# Predictions of a model fitted to DFT for possibly hypothetical materials

With ML-r2SCAN+rVV10, we obtain for trigonal HgRbSBr [P3m1] an effective hole mass parallel to the ab plane of 1.63 mₑ.
With ML-DFT-r2SCAN, we obtain for trigonal Ti5Mn6Te8Ru2Se8 [P3] an effective hole mass parallel to the ab plane of 2.18 mₑ.
Calculations on Cs2SrCr2O8 [R-3m] with ML-DFT-r2SCAN yield an effective hole mass parallel to the ab plane of 4.0 mₑ.
With ML-DFT-r2SCAN, we obtain for rhombohedral RbCrSeS [R3m] an effective hole mass parallel to the ab plane of 2.28 mₑ.
With ML-DFT-r2SCAN, we obtain for CaGa2As2 [R-3m] an effective hole mass parallel to the ab plane of 0.33 mₑ.
With ML-DFT-r2SCAN, we obtain for trigonal KTa3O6(SeO3)2 [P-3m1] an effective hole mass parallel to the ab plane of 2.89 mₑ.
With ML-r2SCAN+U, we obtain for trigonal MgZnNiF6 [P-31c] an effective hole mass parallel to the ab plane of 17.7 mₑ.
With ML-DFT-r2SCAN, we obtain for trigonal ordered AgIn0.5Ga0.5O2 [P-3m1] an effective hole mass parallel to the ab plane of 1.46 mₑ.
Calculations on Ba2NbPtO6 [R-3m] with ML-DFT-r2SCAN yield an effective hole mass parallel to the ab plane of 3.06 mₑ.
Calculations on tetragonal Na2RaSnTe4 [I-42m] with ML-r2SCAN+rVV10 yield an effective hole mass parallel to the ab plane of 0.67 mₑ.
With ML-r2SCAN+U, we obtain for tetragonal BeCa3Ce2O8 [P4mm] an effective hole mass parallel to the ab plane of 2.07 mₑ.
With ML-DFT-r2SCAN, we obtain for tetragonal Nd2Mg3Si8O22 [P4_12_12] an effective hole mass parallel to the ab plane of 19.6 mₑ.
Calculations on tetragonal LiLa(SeO3)2 [I-42d] with ML-DFT-r2SCAN yield an effective hole mass parallel to the ab plane of 6.3 mₑ.
Calculations on rhombohedral CaB9N [R-3m] with ML-DFT-r2SCAN yield an effective hole mass parallel to the ab plane of 0.70 mₑ.
With ML-DFT-r2SCAN, we obtain for hexagonal YHO [P-6m2] an effective hole mass parallel to the ab plane of 0.52 mₑ.
Calculations on rhombohedral K3Sc3ZrS8 [R-3m] with ML-r2SCAN+rVV10 yield an effective hole mass parallel to the ab plane of 0.45 mₑ.
With ML-r2SCAN+U, we obtain for rhombohedral BaWF6 [R-3] an effective hole mass parallel to the ab plane of 18.3 mₑ.
With ML-DFT-r2SCAN, we obtain for trigonal Cs3ScP2O8 [P-3m1] an effective hole mass parallel to the ab plane of 5.5 mₑ.
With ML-r2SCAN+rVV10, we obtain for rhombohedral Ba2AsI [R-3m] an effective hole mass parallel to the ab plane of 3.6 mₑ.
With ML-DFT-r2SCAN, we obtain for tetragonal RbNaOsO4 [I-4] an effective hole mass parallel to the ab plane of 21.3 mₑ.
Calculations on RbBrO3 [R3m] with ML-DFT-r2SCAN yield an effective hole mass parallel to the ab plane of 2.67 mₑ.
With ML-DFT-r2SCAN, we obtain for tetragonal Ba3Y2O6 [I4/mmm] an effective hole mass parallel to the ab plane of 1.24 mₑ.
With ML-r2SCAN+U, we obtain for trigonal MnGeTeO6 [P312] an effective hole mass parallel to the ab plane of 10.6 mₑ.
With ML-DFT-r2SCAN, we obtain for Sr4Ge3O10 [I4/mmm] an effective hole mass parallel to the ab plane of 2.06 mₑ.
Calculations on trigonal Te2IrI2F7 [P3c1] with ML-r2SCAN+rVV10 yield an effective hole mass parallel to the ab plane of 2.46 mₑ.
Calculations on CaAl2As2 [P63/mmc] with ML-DFT-r2SCAN yield an effective hole mass parallel to the ab plane of 0.58 mₑ.
With ML-r2SCAN+rVV10, we obtain for rhombohedral KLi2ScCl6 [R3] an effective hole mass parallel to the ab plane of 8.1 mₑ.
Calculations on Rb2PbSnBr6 [R-3] with ML-r2SCAN+rVV10 yield an effective hole mass parallel to the ab plane of 0.233 mₑ.
With ML-DFT-r2SCAN, we obtain for trigonal SrSn(AsO4)2 [P-3] an effective hole mass parallel to the ab plane of 3.5 mₑ.
With ML-DFT-r2SCAN, we obtain for LiHF2 [I4/mcm] an effective hole mass parallel to the ab plane of 4.4 mₑ.
Calculations on tetragonal Na2Sc2Hf3O10 [I4/mmm] with ML-DFT-r2SCAN yield an effective hole mass parallel to the ab plane of 1.74 mₑ.
Calculations on SrPdTeO6 [P312] with ML-DFT-r2SCAN yield an effective hole mass parallel to the ab plane of 5.1 mₑ.